Surrogate-model predictions

| Crystal | Method | Remark | Ideal work of separation [J/m²] |
|---|---|---|---|
| P-6m2 WC(10-11) on P6/mmm LaGa2(0001) | ML-estimated r2SCAN+rVV10 | - | 3.1 |
| Pm-3m NiAl(111) on Pm-3m ZrRu(111) | ML-estimated r2SCAN+rVV10 | - | 4.15 |
| ferroelectric orthorhombic HfO2(110) with a Nb3Pt(110) overlayer | ML-estimated r2SCAN+rVV10 | this method failed a lab check: work of separation | 2.99 |
| Mn3Ga(001) with a VNi3(001) overlayer | ML-estimated r2SCAN+rVV10 | - | 4.36 |
| film of CuZn(110) on WSi-terminated W5Si3(110) (W5Si3 structure) | ML-estimated r2SCAN+rVV10 | this method has passed no lab check, and failed one on pairs that react | 3.6 |
| ErSb(100) with a ScAs(100) overlayer | ML-estimated r2SCAN+rVV10 | - | 0.87 |
| NbIr3(111) with a Cu3Sn(100) overlayer | ML-estimated r2SCAN+rVV10 | - | 4.07 |
| ZrS3(001) with a cubic ZrO2(110) overlayer | ML-estimated r2SCAN+rVV10 | - | 0.63 |
| CaCl2(100) with a Nb5Se4(100) overlayer | ML-estimated r2SCAN+rVV10 | this method failed a lab check: work of separation | 0.3 |
| LaCu2(10-10) with a MoB2(01-12) overlayer | ML-estimated r2SCAN+rVV10 | - | 3.45 |
| InBi(001) with a TiSe(10-10) overlayer | ML-estimated r2SCAN+rVV10 | - | 0.49 |
| SrSe(100) with a PtSi(011) overlayer | ML-estimated r2SCAN+rVV10 | this method failed a lab check: work of separation | 0.81 |
| ZnSe(100) with a CsF(100) overlayer | ML-estimated r2SCAN+rVV10 | - | 0.37 |
| RbTmS2(0001) with a BaO2H2(001) overlayer | ML-estimated r2SCAN+rVV10 | - | 0.66 |
| P63/m Nb3Se4(10-10) on P-3m1 TiTe2(0001) | ML-estimated r2SCAN+rVV10 | - | 0.92 |
| Cs2PtCl6(100) with a Nb4N5(001) overlayer | ML-estimated r2SCAN+rVV10 | this method failed a lab check: work of separation | 0.52 |
| Fm-3m TbAs(100) on I4/mcm Mo2B(001) | ML-estimated r2SCAN+rVV10 | - | 3.07 |
| GaBO3(10-11) with an In(001) overlayer | ML-estimated r2SCAN+rVV10 | this method failed a lab check: work of separation | 0.92 |
| HfSi(110) with a NbB2(10-11) overlayer | ML-estimated r2SCAN+rVV10 | - | 2.75 |
| RbTmO2(10-14) with a bcc W(100) overlayer | ML-estimated r2SCAN+rVV10 | this method failed a lab check: work of separation | 1.79 |
| Li2O(111) with an AgLaOS(001) overlayer | ML-estimated r2SCAN+rVV10 | - | 0.78 |
| LaCuOS(001) with a Ti3AlN(100) overlayer | ML-estimated r2SCAN+rVV10 | this method failed a lab check: work of separation | 2.9 |
| Ir(001) on LaGaO3(120) (orthorhombic perovskite structure) | ML-estimated r2SCAN+rVV10 | this method failed a lab check: a work of adhesion's change between two substrates | 1.76 |
| BaSe(100) with an YRh2(100) overlayer | ML-estimated r2SCAN+rVV10 | this method failed a lab check: work of separation | 1.16 |